# A fitted model's guesses for materials that may not exist (not first-principles results)

We ran ML-r²SCAN+rVV10 on C16H24F2O8 in P-1 and found that its longitudinal sound speed is 3.88 km/s.

We ran ML-DFT (r2SCAN) on Ni21Ga2Tl12Ge4 in R-3m and found that its longitudinal sound speed is 3.62 km/s.